Estimates, from a fitted model

ML-estimated enthalpy of formation [eV/atom]:
GeAu: -0.01
Rb3Si2: -0.13
TlCoF3: -2.13
Ag15Ge4: 0.03
DyTeF: -2.83
Ba3Ti2O7: -3.36
PPt: -0.57
TlAsO4 (thallium(III) arsenate): -1.19
Li8GeTe6: -0.92
C2/c SbS: -0.26
Ba2La0.5Y0.5Cu3O7: -2.12
Zn0.9Ba0.1O: -1.91
I2O7: -0.14
Ce5In4: -0.56
Sr2CrO5: -2.67
MnAg2: 0.02
K2NaNdCl6: -2.41
C2/c DyHoO3: -3.88
CsTl6ReB2O10: -1.53
Gd0.5Tb0.5Ir2: -0.74
BiSe3: -0.22
CoN2 (cobalt pernitride): 0.24
Pb1.53Ca0.001CO2.469: -1.17
AuI3 (gold(III) iodide): -0.06
Sm0.4Y0.6CoO2.985: -2.62
YPd2: -0.85
K2TiBr6 (potassium hexabromotitanate): -1.70
LaBeCl5: -2.34
Be8Ag6O11: -1.95
Eu2Pb2O7: -2.19
KLuBF7: -3.67
Ru2Te: -0.12